Machine-learning estimates for possibly hypothetical materials.

crystal & theory & remark & n-type SBH [eV] \\
\hline
zinc-blende ZnTe(100) covered by orthorhombic NiSi(111), lattice match 2 & ML-r2SCAN+rVV10 with HSE06 band edges & this method failed a lab check & 1.37 \\
P63/mmc Nb2AlC(0001) on F-43m ZnTe(100) & ML-r2SCAN+rVV10 with HSE06 band edges & this method failed a lab check & 1.29 \\
cubic Sc2O3(100) covered by trigonal HfTe2(0001) & ML-r2SCAN+rVV10 with HSE06 band edges & this method failed a lab check & 2.83 \\
orthorhombic Al2TiO5(010) covered by orthorhombic CaAg(001) & ML-r2SCAN+rVV10 with HSE06 band edges & this method failed a lab check & 0.44 \\
rock-salt MgO(100) covered by C15 YNi2(110) & ML-r2SCAN+rVV10 with HSE06 band edges & this method failed a lab check & 2.31 \\
P63/mmc Zr2InN(0001) on I-42d ZnGeP2(110) & ML-r2SCAN+rVV10 with HSE06 band edges & this method failed a lab check & 0.86 \\
P63/mmc Ru(0001) on I-42d SiO2(100) & ML-r2SCAN+rVV10 with HSE06 band edges & this method failed a lab check & 3.49 \\
I4/mmm Hf3Te2(001) on F-43m InSb(110) & ML-r2SCAN+rVV10 with HSE06 band edges & this method failed a lab check & -0.14 \\